Values estimated by a neural network for known or invented materials:

According to ML-r2SCAN + spin-orbit coupling, CoSiSe3 (space group R-3) has a spin splitting of the valence band of 0.00 meV.